Estimated by a model fitted to DFT

1. Y2C (0001) [R-3m]/TiO2 (101) [I4_1/amd] junction: ML-predicted r²SCAN+rVV10 (remark: this method failed a lab check: work of separation) W_sep 2.68 J m⁻²
2. RuO2 (100) [P4_2/mnm]/LaH2 (111) [Fm-3m] junction: ML-predicted r²SCAN+rVV10 W_sep 4.43 J m⁻²
3. Pnma PtSi(100) on Fm-3m ErAs(100): ML-predicted r²SCAN+rVV10 W_sep 1.75 J m⁻²
4. Pnnm Pd2B(110) on I4/m Ti5Se4(100): ML-predicted r²SCAN+rVV10 W_sep 1.12 J m⁻²